Machine-learning estimates (not simulated directly).

ML-r²SCAN+rVV10 with HSE06 band edges run on TiS₃ monolayer contacted by Co(101̄0) (remark: this method failed a lab check) finished: ΦBn = 0.1 eV
ML-r²SCAN+rVV10 with HSE06 band edges run on monolayer Bi2Se3 on NbN(100) (remark: this method failed a lab check) finished: ΦBn = -0.9 eV
ML-r²SCAN+rVV10 with HSE06 band edges run on monolayer PdSe2 on PdTe2 (remark: this method failed a lab check) finished: ΦBn = 1.0 eV
ML-r²SCAN+rVV10 with HSE06 band edges run on HfS₂ monolayer contacted by Sb(011̄2) (remark: this method failed a lab check) finished: ΦBn = 0.3 eV